Estimates from a network trained on simulations for known or invented materials (not first-principles results)

compound & theory & unrelaxed interfacial cleavage energy [J/m²] \\
\hline
W (110)–single-layer BiOCl interface & ML-r2SCAN+rVV10 & 0.63 \\
monolayer PdSe2 on TaS2 & ML-r2SCAN+rVV10 & 0.31 \\
RuO₂ (110)–single-layer α-In₂Se₃ (tetrahedral In down) interface & ML-r2SCAN+rVV10 & 0.40 \\
Cr (100)–single-layer InSe interface & ML-r2SCAN+rVV10 & 5.02 \\
Sc (0001)–single-layer SnSe interface & ML-r2SCAN+rVV10 & 4.24 \\
Au (100)–single-layer Bi₂Te₃ interface & ML-r2SCAN+rVV10 & 0.86 \\
Tl (101̄0)–single-layer ZrSe₂ interface & ML-r2SCAN+rVV10 & 0.54 \\
Ru (101̄0)–single-layer phosphorene interface & ML-r2SCAN+rVV10 & 5.21 \\
monolayer GeSe on ZrC(100) & ML-r2SCAN+rVV10 & 1.03 \\
Ti₂CCl₂–single-layer α-In₂Se₃ (tetrahedral In down) interface & ML-r2SCAN+rVV10 & 0.22 \\
monolayer arsenene on Ag(100) & ML-r2SCAN+rVV10 & 0.82 \\
Al (100)–single-layer WSSe (Se side down) interface & ML-r2SCAN+rVV10 & 0.37 \\
AuAl₂ (111)–single-layer PtTe₂ interface & ML-r2SCAN+rVV10 & 0.92 \\
monolayer PtSe2 on ZrTe2 & ML-r2SCAN+rVV10 & 0.26 \\
monolayer BiOBr on Rh(111) & ML-r2SCAN+rVV10 & 0.60 \\
Rh (100)–single-layer SnS₂ interface & ML-r2SCAN+rVV10 & 5.81 \\